Properties predicted by machine learning

Compound, Space group, Method, "ε″ (interband, 0.75 eV)"
Ta9Bi2Ge, P4/mmm, ML-DFT-r2SCAN, 41.9